Machine-learning estimates, not calculations

monoclinic hafnia (P21/c), substitutional P on the O site complexed with substitutional Ba on the Hf site by estimated HSE06 (remark: shallow levels aren't counted) → transition level ε(3+/+) measured from the VBM 2.58 eV
monoclinic zirconium dioxide (P21/c), migration of the Ga_O–v_O pair, singly negative by estimated HSE06 → migration barrier 2.83 eV
4H-silicon carbide, substitutional F on the Si site complexed with substitutional F on the C site by ML-estimated HSE06 (remark: shallow levels aren't counted) → transition level ε(0/-) measured from the VBM 2.66 eV